Surrogate-model predictions

m-hafnia, copper at an interstitial site adjacent to a vacancy on the oxygen sublattice by ML-HSE → Eb (isolated defects minus complex) for V_O[2−] + Cu_i[−] -> (V_O–Cu_i)[3−] 1.47 eV
α-aluminum oxide in R-3c, phosphorus-on-oxygen substitution adjacent to a lithium-on-aluminum substitution by surrogate HSE → Eb (isolated defects minus complex) for Fermi energy at mid-gap -0.02 eV
diamond cubic silicon, substitutional zinc atom adjacent to a substitutional oxygen atom by ML-predicted HSE (remark: shallow levels aren't counted) → (0/−) thermodynamic transition level above the valence band edge 1.09 eV
β-silicon carbide, antimony-on-carbon substitution adjacent to a germanium-on-silicon substitution by ML-predicted HSE → Eb (isolated defects minus complex) for Fermi energy at the valence band edge -0.18 eV
w-aluminum nitride, vacancy on the nitrogen sublattice adjacent to a tungsten-on-aluminum substitution by surrogate HSE → Eb (isolated defects minus complex) for W_Al[+] + V_N[+] -> (W_Al–V_N)[2+] 0.55 eV